Surrogate-model predictions

With ML-HSE06, we obtain for the nearest-neighbour configuration of the Cu_Hf substitutional defect and Ti occupying one Hf site in baddeleyite-type HfO2 a defect-pair binding energy for Cu_Hf(-2) + Ti_Hf(0) → Cu_Hf–Ti_Hf(-2) of 0.36 eV.